{"formula": "monolayer HfSe2 on Zr(10-10)", "xc": "ML-r2SCAN+rVV10 with HSE06 band edges", "remark": "this method failed a lab check", "n-type SBH [eV]": 0.28}
{"formula": "Mg(0001) contact to 1L PbI₂", "xc": "ML-r2SCAN+rVV10 with HSE06 band edges", "remark": "this method failed a lab check", "n-type SBH [eV]": -0.28}
{"formula": "Fe(100) contact to 1L BiOBr", "xc": "ML-r2SCAN+rVV10 with HSE06 band edges", "remark": "this method failed a lab check", "n-type SBH [eV]": -0.70}
{"formula": "TiC(100) contact to 1L PdSe₂", "xc": "ML-r2SCAN+rVV10 with HSE06 band edges", "remark": "this method failed a lab check", "n-type SBH [eV]": 0.93}
{"formula": "Ag(100) contact to 1L GeS", "xc": "ML-r2SCAN+rVV10 with HSE06 band edges", "remark": "this method failed a lab check", "n-type SBH [eV]": 0.78}
{"formula": "Sc(0001) contact to 1L PtS₂", "xc": "ML-r2SCAN+rVV10 with HSE06 band edges", "remark": "this method failed a lab check", "n-type SBH [eV]": 1.75}
{"formula": "Re(0001) contact to 1L InSe", "xc": "ML-r2SCAN+rVV10 with HSE06 band edges", "remark": "this method failed a lab check", "n-type SBH [eV]": 0.68}
{"formula": "NiAl(110) contact to 1L HfSe₂", "xc": "ML-r2SCAN+rVV10 with HSE06 band edges", "remark": "this method failed a lab check", "n-type SBH [eV]": 0.24}
{"formula": "NbSe₂ contact to 1L MoSSe (Se side down)", "xc": "ML-r2SCAN+rVV10 with HSE06 band edges", "remark": "this method failed a lab check", "n-type SBH [eV]": 1.73}
{"formula": "1T-TaSe₂ contact to 1L InSe", "xc": "ML-r2SCAN+rVV10 with HSE06 band edges", "remark": "this method failed a lab check", "n-type SBH [eV]": 0.84}
{"formula": "MoSi₂(110) contact to 1L BiOI", "xc": "ML-r2SCAN+rVV10 with HSE06 band edges", "remark": "this method failed a lab check", "n-type SBH [eV]": -0.61}
{"formula": "Mo(111) contact to 1L HfS₂", "xc": "ML-r2SCAN+rVV10 with HSE06 band edges", "remark": "this method failed a lab check", "n-type SBH [eV]": 0.38}
{"formula": "NbS₂ contact to 1L PdS₂", "xc": "ML-r2SCAN+rVV10 with HSE06 band edges", "remark": "this method failed a lab check", "n-type SBH [eV]": 1.66}
{"formula": "monolayer PtTe2 on Ni(111)", "xc": "ML-r2SCAN+rVV10 with HSE06 band edges", "remark": "this method failed a lab check", "n-type SBH [eV]": 1.00}
{"formula": "ZrSiSe contact to 1L BiOBr", "xc": "ML-r2SCAN+rVV10 with HSE06 band edges", "remark": "this method failed a lab check", "n-type SBH [eV]": 0.06}
{"formula": "AuAl₂(111) contact to 1L BiOBr", "xc": "ML-r2SCAN+rVV10 with HSE06 band edges", "remark": "this method failed a lab check", "n-type SBH [eV]": -0.49}
{"formula": "ZrN(100) contact to 1L InSe", "xc": "ML-r2SCAN+rVV10 with HSE06 band edges", "remark": "this method failed a lab check", "n-type SBH [eV]": 0.26}
{"formula": "Pd(111) contact to 1L Bi₂Se₃", "xc": "ML-r2SCAN+rVV10 with HSE06 band edges", "remark": "this method failed a lab check", "n-type SBH [eV]": -0.49}
{"formula": "monolayer WSSe (Se side down) on Al(110)", "xc": "ML-r2SCAN+rVV10 with HSE06 band edges", "remark": "this method failed a lab check", "n-type SBH [eV]": 0.69}
{"formula": "Sb(0001) contact to 1L α-In₂Se₃ (octahedral In down)", "xc": "ML-r2SCAN+rVV10 with HSE06 band edges", "remark": "this method failed a lab check", "n-type SBH [eV]": -0.39}
{"formula": "Ni(111) contact to 1L α-In₂Se₃ (octahedral In down)", "xc": "ML-r2SCAN+rVV10 with HSE06 band edges", "remark": "this method failed a lab check", "n-type SBH [eV]": -0.32}
{"formula": "As(011̄2) contact to 1L PdS₂", "xc": "ML-r2SCAN+rVV10 with HSE06 band edges", "remark": "this method failed a lab check", "n-type SBH [eV]": 0.58}
{"formula": "Sn(101) contact to 1L PdS₂", "xc": "ML-r2SCAN+rVV10 with HSE06 band edges", "remark": "this method failed a lab check", "n-type SBH [eV]": 0.49}
{"formula": "1T-TaSe₂ contact to 1L SnS", "xc": "ML-r2SCAN+rVV10 with HSE06 band edges", "remark": "this method failed a lab check", "n-type SBH [eV]": 1.73}